Q: What does ML-r2SCAN+U give for PbFe4V2O12 [R3m, rhombohedral]?
A: The mean electron mass is 13 electron masses.

Q: What does ML-r2SCAN+rVV10 give for SiI2 [P-3m1, trigonal]?
A: The mean electron mass is 0.3 electron masses.